1. Al$_{2}$C(10-10) in P6$_{3}$/mmc: ML-r2SCAN+rVV10 electron work function 3.70 eV